# Learned estimates of DFT results for materials that may not exist

ML-r²SCAN run on Sc4Zr2Si6O19N2 in C2/m, temperature: 300 finished: r2SCAN-BTE orientationally averaged lattice thermal conductivity at room temperature in the isotopically pure limit = 5.5 W/mK